In place of calculations or measurements, all entries below give a machine-learned model's estimate of what the named method would yield. Some random noise has been added.

In the ML-r2SCAN description of the interface between Ni(001) and X2 oxyorthosilicate-type Y2SiO5(-111) containing an amount of H equivalent to 0.15 ML (remark: not checked against measurements), the work of separation is about 0.9 J/m².
ML-r2SCAN+rVV10 | the Ru(0001)/tungsten carbide-type TaN(10-10) junction incorporating 1.2e15 Cl atoms per square centimetre (remark: this method has passed no lab check, and failed one on pairs that react) | impurity-modified work of separation | about 1.2 J/m2
Note on the Rh(111)/ZrSiO4(100) (zircon structure) interface with N at 1/4 monolayer coverage (remark: not checked against measurements): relaxed film-substrate work of separation with ML-r2SCAN is about 0.3 J/m².
As for the Mo(110)/CrB-type VB(101) interface after the addition of 0.40 ML of Cl (remark: not checked against measurements), the relaxed film-substrate work of separation with ML-r2SCAN comes out at about 0.3 J/m².
Method: ML-r2SCAN+rVV10; property: film-substrate work of separation (including relaxation, with the impurity remaining on the surface where it is more stable); structure: W-ended WC(0001) (tungsten carbide structure) coated with La(111), with Zr impurities at 1.1e15 cm⁻² at the boundary (remark: this method has passed no lab check, and failed one on pairs that react); value: 2.2 J/m2.
ML-r2SCAN+rVV10 relaxed work of separation (cost per unit area of detaching the film, with the impurity on the more favourable face) for TiN(001) on anti-CdI2-type Ta2C(01-12) with P at 5.9 atoms per nm² trapped beneath the film (remark: this method has passed no lab check, and failed one on pairs that react): about 1.0 J/m².
The entry for the Sb(0001)/S-ended Ti2SC(0001) (211 MAX structure) interface with an amount of B equivalent to 1/4 ML (remark: not checked against measurements) records the ML-r2SCAN relaxed adhesion energy (work per area to split the interface, minimized over which surface keeps the impurity) as about 0.0 J/m2.
The relaxed work of separation obtained with ML-r2SCAN for an overlayer of Ta(110) on corundum-type Al2O3(11-20) with Si at 9.8 atoms per nm² at the buried interface (remark: not checked against measurements) is 0.92 J/m2.
The relaxed work of separation (cost per unit area of detaching the film, with the impurity on the more favourable face) that ML-r2SCAN assigns to Pd-ended PdCoO2(0001) (delafossite structure) coated with Ni(001), with H at an areal density of 2.1 nm^-2 at the boundary (remark: not checked against measurements) is 4.1 J/m².
For the work of separation after relaxation for the Au(001)/SiO2(110) (rutile structure) junction incorporating 5.3 atoms of S per square nanometre (remark: not checked against measurements), the ML-r2SCAN value is 0.0 J/m2.
Here the work of separation for Sn(100) in contact with PtSi(111) (MnP structure) across an interface containing 5.3e14 atoms/cm² of S (remark: this method has passed no lab check, and failed one on pairs that react) is given by ML-r2SCAN+rVV10 as 1.08 J/m².
Q: What is the ML-r2SCAN+rVV10 impurity-modified work of separation for the interface between Au(001) and delafossite-type PtCoO2(01-12) containing O at 0.70 monolayer coverage (remark: this method has passed no lab check, and failed one on pairs that react)? A: 1.7 J/m2.
The value we adopt for the ML-r2SCAN+rVV10 work of separation (relaxed separated slabs minus the joined interface, per unit area, with the impurity on its preferred side) of the interface between Pt(001) and Sr-ended SrHfO3(101) (orthorhombic perovskite structure) containing H impurities at 4.5e14 cm⁻² (remark: this method failed a lab check: a work of adhesion's change between two substrates) is about 1.4 J/m².
Modelling the Sr(001)/SnO(001) (litharge structure) boundary decorated with 3.5e14 atoms/cm² of Si (remark: not checked against measurements) with ML-r2SCAN, one finds that the work of separation after relaxation is 0.5 J/m².
The ML-r2SCAN+rVV10 prediction for the work of separation (relaxed, with the impurity staying on whichever surface gives the lower energy) of the Nb(110)/SnO2(100) (rutile structure) interface with P at 0.42 monolayer coverage (remark: this method failed a lab check: a work of adhesion's change between two substrates) is 2.2 J/m².
We consider an interface holding 1.1e15 atoms/cm² of H between Ru(0001) and B-type pentoxide-type Ta2O5(100) (remark: not checked against measurements), for which the ML-r2SCAN relaxed work of separation (cost per unit area of detaching the film, with the impurity on the more favourable face) is 0.1 J/m2.
ML-r2SCAN predicts the work of separation (relaxed, with the impurity staying on whichever surface gives the lower energy) for the interface between Cd(0001) and rock salt-type ZrC(001) containing 1.1e15 Si atoms per square centimetre (remark: not checked against measurements) to be about 0.6 J/m².
